Estimates for ideal, clean interfaces

With ML-predicted r²SCAN+rVV10, we obtain for the Pt2Si (112)/HgF2 (110) interface (remark: this method failed a lab check: work of separation) a work of separation of 2.25 J m⁻².
With ML-predicted r²SCAN+rVV10, we obtain for the V3B4 (112)/MgO2H2 (0001) interface (remark: this method failed a lab check: work of separation) a work of separation of 0.45 J m⁻².
Calculations on P213 RhSi(100) on P21/m MoTe2(001) with ML-predicted r²SCAN+rVV10 yield a work of separation of 0.79 J m⁻².
With ML-predicted r²SCAN+rVV10, we obtain for Pm-3n Nb3Sn(110) on P-4m2 AlInAs2(100) [zincblende (110)] (remark: this method failed a lab check: work of separation) a work of separation of 2.62 J m⁻².
With ML-predicted r²SCAN+rVV10, we obtain for the SrSn2As2 (0001)/Bi2Ir2O7 (110) interface a work of separation of 1.35 J m⁻².
With ML-predicted r²SCAN+rVV10, we obtain for Fm-3m NbN(100) on I4/mmm Y2BiO2(101) a work of separation of 1.24 J m⁻².
Calculations on the MgTe2O5 (010)/CaTiSiO5 (100) interface with ML-predicted r²SCAN+rVV10 yield a work of separation of 0.86 J m⁻².
Calculations on the bcc W (100)/SnO2 (100) interface with ML-predicted r²SCAN+rVV10 (remark: this method failed a lab check: work of separation) yield a work of separation of 3.88 J m⁻².